Note that the room-temperature ML-estimated band gap of WS0.94Se1.06 is 1.92 electron-volts.
Example 2.3. KBaAsS3 (P2_1/c) has an ML-estimated energy gap of 2.69 electron-volts.
// CaHfP2O8: ML-estimated fundamental gap is 5.6 eV
Panel (b): Cs3Ta2O11, room-temperature ML-estimated band gap 4.39 electron volts.
Near room temperature, the ML-estimated fundamental band gap of KTe2AsS6 [P21] is 2.5 eV.
Cu2PClO4 (room temperature) — ML-estimated forbidden gap: 2.79 eV
In what follows, the ML-estimated fundamental gap of Cs2W0.03Pd0.97Cl6 is taken as 2.18 electronvolts.
By comparison, the ML-estimated band gap energy of P2_1 Rb2FeSi2.85Ge0.15S8 is 3.25 eV.
Short answer: ML-estimated band gap of Rb2Hg6O7 (P4_2nm) is 2.7 electron volts.
Importantly, the ML-estimated band gap of InHg4As4.5Br1.5 is 1.7 eV.
Just to confirm, the room-temperature ML-estimated energy gap of Ga1.32Sn0.68O3 is 3.4 eV.
A: Rb2Cr2C2O7 has an ML-estimated bandgap of 2.9 eV.